Learned estimates of DFT results.

When monolayer HfS2 contacted by Hf(0001) is calculated with ML-r2SCAN+rVV10, the work of adhesion W_adh for rigid separation is 2.7 J m-2.
When monolayer ZrSe2 on TiC(100) is calculated with ML-r2SCAN+rVV10, the work of adhesion W_adh for rigid separation is 0.5 J m-2.
We ran ML-r2SCAN+rVV10 on monolayer PdSe2 contacted by Ag(111) and found that its work of adhesion W_adh for rigid separation is 1.0 J m-2.
We ran ML-r2SCAN+rVV10 on monolayer MoSi2N4 contacted by Sb(01-12) and found that its work of adhesion W_adh for rigid separation is 0.3 J m-2.